Estimates for ideal, clean interfaces

Within ML-estimated r2SCAN+rVV10, Ni3Sn4 (001) [C2/m] on an AgLaOS (102) [P4/nmm] substrate (remark: this method failed a lab check: work of separation) is found to have a work of interfacial separation of 1.3 J m⁻².